Rough figures, taken from calculations and perturbed at random.

The E_v(PbBi2Te4) - E_v(phosphorene) that approximate r²SCAN+rVV10 with HSE06 band edges assigns to phosphorene on PbBi2Te4 (remark: this method failed a lab check: barrier for holes) is about -0.23 eV.
Entry for a vacancy of Hf next to interstitial Li in monoclinic HfO2 (P21/c) (remark: the host may rearrange around v_Hf–Li_i(+2); a lower state of v_Hf–Li_i(+2) may be missing; the host may rearrange around v_Hf–Li_i(+1)): approximate HSE06 (1+/2+) defect level above the top of the valence band = 0.07 eV.
If you need the E_c(Sr0.5Ca0.5Hf0.75Sn0.25O3) - E_c(PbSnO3) for a PbSnO3/Sr0.5Ca0.5Hf0.75Sn0.25O3 heterostructure, strained to SrSnO3 (001) (remark: this method failed a lab check: barrier for electrons), approximate dielectric-dependent hybrid + spin-orbit coupling gives 2.41 eV.
The approximate r2SCAN number for the intergranular segregation free energy of the Al(Br) alloy at 550 K is -1.66 eV.
With exchange and correlation described by approximate HSE06, the binding energy of the complex (Mo_In^••• + Si_In^• ⇌ (Mo_In–Si_In)^••••, energy released on pairing) for Mo on In's site next to Si on In's site in bixbyite In2O3 (Ia-3) is about -0.41 eV.
The electron SBH shift obtained with approximate HSE06 + spin-orbit coupling for Se_Si at the a-Ti0.50Si0.50/Si contact (sample 3, plane 2, site 2, neighbours: 1 Ti, 4 Si) is about 0.1 eV.
Q: What is the approximate r²SCAN+rVV10 with HSE06 band edges E_c(SrBr2) - E_c(CdCN2) for α-SrBr2(110)/rhombohedral CdCN2(01-12)? A: 0.27 eV.
The predicted (4-/2-) defect level above the top of the valence band for Ca on Hf's site next to Ca on Hf's site in monoclinic HfO2 (P21/c) (remark: the host may rearrange around Ca_Hf–Ca_Hf(-2)), using approximate HSE06, is 2.02 eV.
Entry for a vacancy of O next to interstitial H in cubic Y2O3 (Ia-3) (remark: the atom fills the vacancy): approximate HSE06 metastable (0/1+) defect level below the bottom of the conduction band = 0.95 eV.
With approximate HSE06, the binding energy of the complex (Sn_In^• + Va_O^× ⇌ (Sn_In–Va_O)^•, energy released on pairing) for Sn at the In position neighboring a vacant O site in monoclinic InGaZnO4 (#10, alloy with ordered site occupancy) is -0.04 eV.
We report the approximate HSE06 binding energy of the complex (F_O^• + La_Hf′ ⇌ (F_O–La_Hf)^×, energy released on pairing) for F on O's site next to La on Hf's site in HfZrO4 (Pc, an ordered alloy) as about 0.41 eV.
Checked the approximate r2SCAN activation energy of the diffusion coefficient for diffusion of the Ta_Ru-Va_Ru complex in hcp Ru (#194) and got about 5.9 eV.
Entry for B substituting for Al, Ga or In at the In0.5Al0.5P/In0.5Ga0.5P(001) interface (1.55×10¹⁴ atoms/cm²): approximate r2SCAN shift of the VBO and CBO (In0.5Al0.5P − In0.5Ga0.5P) = -0.01 eV.
For a system consisting of PbO/CH bilayer, the approximate r²SCAN+rVV10 with HSE06 band edges E_c(PbO) - E_c(CH) is about -0.80 eV.
The approximate r2SCAN segregation energy E_seg from the Si0.5Ge0.5 interior for an interstitial Na atom at the Si0.5Ge0.5-on-Si(111) interface (1.95×10¹⁴ atoms/cm²) (remark: the alloy is an ordered stand-in) is about -0.04 eV.
